These calculated values have been blurred a little, so none is exact

{"compound": "beta-Si3N4", "system": "C on Si's site next to interstitial O", "method": "approximate HSE06", "remark": "C_Si–O_i(-4) can rearrange into a lower defect; some electrons of C_Si–O_i(-4) may be the host's own; C_Si–O_i(-4) may not be converged; some electrons of C_Si–O_i(-6) may be the host's own; C_Si–O_i(-6) may not be converged; C_Si–O_i can rearrange into a lower defect", "thermodynamic charge transition level (-4/-6) from the valence band [eV]": 5.89}
{"compound": "zinc-blende GaAs", "system": "nearest-neighbour configuration of Se occupying one As site and the Ga-on-As substitution", "method": "approximate HSE06", "binding energy when E_F lies at mid-gap [eV]": 0.42}
{"compound": "diamond cubic Si", "system": "Sn_Si-Te_Si complex", "method": "approximate HSE06", "pair binding energy (Sn_Si(0) + Te_Si(+2) → Sn_Si–Te_Si(+2)) [eV]": 0.06}
{"compound": "h-BN", "space_group": "P63/mmc", "system": "C substituting for B paired with the V_N defect at nearest-neighbour distance", "method": "approximate HSE06", "remark": "C_B–v_N can rearrange into a lower defect", "binding energy (positive if they attract) (C_B(0) + v_N(0) → C_B–v_N(0)) [eV]": 2.07}
{"compound": "monoclinic HfO2", "system": "Al on Hf's site next to Sr on Hf's site", "method": "approximate HSE06", "binding energy (positive if they attract) (Fermi level at the conduction band's bottom) [eV]": 0.32}
{"compound": "fluorite CaF2", "system": "Y atom occupying a Ca site paired with a V_Ca vacancy", "method": "approximate HSE06", "remark": "the host may rearrange around Y_Ca–v_Ca(+1)", "+1/0 ionization level above the VBM [eV]": 1.02}
{"compound": "2H-AlN", "system": "H interstitial in the first coordination shell of Hf substituting for Al", "method": "approximate HSE06", "location of ε(0/-1) above the valence band edge [eV]": 5.24}
{"compound": "HfZrO4", "space_group": "Pc", "system": "Si on Hf's site next to Ta on Hf's site, an ordered alloy", "method": "approximate HSE06", "remark": "some electrons of Si_Hf–Ta_Hf(-2) may be the host's own; some electrons of Si_Hf–Ta_Hf(-4) may be the host's own; Si_Hf–Ta_Hf(-4) may not be converged", "-2/-4 level below the conduction band minimum [eV]": 0.43}
{"compound": "baddeleyite (ZrO2)", "system": "Hf_Zr-V_Zr pair", "method": "approximate HSE06", "remark": "the host may rearrange around Hf_Zr–v_Zr(-1); Hf_Zr–v_Zr can rearrange into a lower defect", "transition level above valence band (-1/-4) [eV]": 2.04}
{"compound": "rock-salt MgO", "system": "V_Mg vacancy beside a B_Mg substitution", "method": "approximate HSE06", "+2/+1 level below the conduction band minimum [eV]": 6.55}
{"compound": "β-Ga2O3", "system": "C_O substitution next to a Li_i interstitial", "method": "approximate HSE06", "remark": "the host may rearrange around C_O–Li_i(+3); the host may rearrange around C_O(+2)", "fixed-charge binding energy for C_O(+2) + Li_i(+1) → C_O–Li_i(+3) [eV]": -0.65}
{"compound": "wurtzite ZnO", "system": "nearest-neighbour configuration of substitutional Si on the Zn site and Al on the Zn sublattice", "method": "approximate HSE06", "binding energy (positive if they attract) (between neutral defects) [eV]": -1.3}
{"compound": "crystalline InGaZnO4, with Ga and Zn ordered in rows", "system": "Zn on the Ga sublattice directly beside H at an interstitial site", "method": "approximate HSE06", "thermodynamic +1/0 level above the valence band [eV]": 0.64}
{"compound": "bixbyite In2O3", "system": "nitrogen atom occupying an oxygen site next to tin on the indium site", "method": "approximate HSE06", "remark": "the host may rearrange around N_O–Sn_In(+3)", "fixed-charge binding energy for N_O(+2) + Sn_In(+1) → N_O–Sn_In(+3) [eV]": -0.59}
{"compound": "cubic ZnTe", "system": "Al on the Zn sublattice and the Cl_Te substitutional defect on neighbouring sites", "method": "approximate HSE06", "remark": "the host may rearrange around Al_Zn–Cl_Te(0); Al_Zn–Cl_Te can rearrange into a lower defect; the host may rearrange around Cl_Te(-1)", "complex binding energy, Al_Zn(+1) + Cl_Te(-1) → Al_Zn–Cl_Te(0) [eV]": 0.41}
{"compound": "hexagonal La2O3", "system": "N on O's site next to Y on La's site", "method": "approximate HSE06", "binding energy (positive if they attract) (N_O(-1) + Y_La(0) → N_O–Y_La(-1)) [eV]": 0.2}